Values estimated by a neural network for known or invented materials (not simulated directly)

ML-r2SCAN with HSE06's shift run on amorphous Te63As32Ta5 (remark: a learned potential made the glass; this method failed a lab check) finished: estimated Tauc gap energy ET = 0.7 eV
ML-r2SCAN with HSE06's shift run on amorphous W0.57Si0.43O1.03N1.03 (remark: a learned potential made the glass; this method failed a lab check) finished: estimated Tauc gap energy ET = 3.2 eV
ML-r2SCAN with HSE06's shift run on amorphous Si92N8 oxynitride with 15% N (remark: a learned potential made the glass; this method failed a lab check) finished: estimated Tauc gap energy ET = 5.8 eV
ML-r2SCAN with HSE06's shift run on amorphous La2O3-Al2O3-SiO2 (molar ratio 44:39.4:16.5) (remark: a learned potential made the glass; this method failed a lab check) finished: estimated Tauc gap energy ET = 5.8 eV
ML-r2SCAN with HSE06's shift run on amorphous Si54Y46 oxynitride with 7% N (remark: a learned potential made the glass; this method failed a lab check) finished: estimated Tauc gap energy ET = 5.6 eV
ML-r2SCAN with HSE06's shift run on amorphous S60Ge21Sb19 (remark: a learned potential made the glass; this method failed a lab check) finished: estimated Tauc gap energy ET = 1.8 eV
ML-r2SCAN with HSE06's shift run on amorphous Al0.72Hf0.28O1.36N0.19 (remark: a learned potential made the glass; this method failed a lab check) finished: estimated Tauc gap energy ET = 4.9 eV
ML-r2SCAN with HSE06's shift run on amorphous SiO2-B2O3-Al2O3 (molar ratio 71.8:17.3:10.9) (remark: a learned potential made the glass; this method failed a lab check) finished: estimated Tauc gap energy ET = 7.4 eV
ML-r2SCAN with HSE06's shift run on amorphous Ta52Ba26As14Si8 oxide (remark: a learned potential made the glass; this method failed a lab check) finished: estimated Tauc gap energy ET = 4.9 eV
ML-r2SCAN with HSE06's shift run on amorphous Te48Se27W21Au4 (remark: a learned potential made the glass; this method failed a lab check) finished: estimated Tauc gap energy ET = 1.1 eV
ML-r2SCAN with HSE06's shift run on amorphous Al2O3-SiO2-SrO (molar ratio 39.9:42:18.2) (remark: a learned potential made the glass; this method failed a lab check) finished: estimated Tauc gap energy ET = 6.0 eV
ML-r2SCAN with HSE06's shift run on amorphous Al64Cu14Zr13Ge9 oxide (remark: a learned potential made the glass; this method failed a lab check) finished: estimated Tauc gap energy ET = 4.7 eV
ML-r2SCAN with HSE06's shift run on amorphous B0.8Al0.2O0.6N0.6 (remark: a learned potential made the glass; this method failed a lab check) finished: estimated Tauc gap energy ET = 5.0 eV
ML-r2SCAN with HSE06's shift run on amorphous La2O3-ZrO2 (molar ratio 66.7:33.3) (remark: a learned potential made the glass; this method failed a lab check) finished: estimated Tauc gap energy ET = 5.0 eV
ML-r2SCAN with HSE06's shift run on amorphous Al66Sr21Co13 oxide (remark: a learned potential made the glass; this method failed a lab check) finished: estimated Tauc gap energy ET = 4.5 eV
ML-r2SCAN with HSE06's shift run on amorphous B2O3-SiO2-Sc2O3-La2O3 (molar ratio 32.1:54:7.3:6.6) (remark: a learned potential made the glass; this method failed a lab check) finished: estimated Tauc gap energy ET = 6.6 eV
ML-r2SCAN with HSE06's shift run on amorphous Se50Sb29Ge21 (remark: a learned potential made the glass; this method failed a lab check) finished: estimated Tauc gap energy ET = 0.9 eV
ML-r2SCAN with HSE06's shift run on amorphous Ta2O5-La2O3-HfO2 (molar ratio 65.1:18.3:16.5) (remark: a learned potential made the glass; this method failed a lab check) finished: estimated Tauc gap energy ET = 4.8 eV
ML-r2SCAN with HSE06's shift run on amorphous P2O5-B2O3 (molar ratio 56:44) (remark: a learned potential made the glass; this method failed a lab check) finished: estimated Tauc gap energy ET = 7.6 eV
ML-r2SCAN with HSE06's shift run on amorphous As92Y8 oxide (remark: a learned potential made the glass; this method failed a lab check) finished: estimated Tauc gap energy ET = 4.4 eV
ML-r2SCAN with HSE06's shift run on amorphous SiO2-TiO2-CaO-B2O3 (molar ratio 71.9:15.6:8.3:4.2) (remark: a learned potential made the glass; this method failed a lab check) finished: estimated Tauc gap energy ET = 4.8 eV
ML-r2SCAN with HSE06's shift run on amorphous La2O3-TeO2-ZrO2 (molar ratio 30.7:48.4:20.9) (remark: a learned potential made the glass; this method failed a lab check) finished: estimated Tauc gap energy ET = 3.9 eV
ML-r2SCAN with HSE06's shift run on amorphous La2O3-HfO2-ZrO2-TiO2 (molar ratio 47.1:23.5:19.1:10.3) (remark: a learned potential made the glass; this method failed a lab check) finished: estimated Tauc gap energy ET = 4.8 eV
ML-r2SCAN with HSE06's shift run on amorphous Ta2O5-HfO2-B2O3 (molar ratio 84:11.3:4.7) (remark: a learned potential made the glass; this method failed a lab check) finished: estimated Tauc gap energy ET = 4.7 eV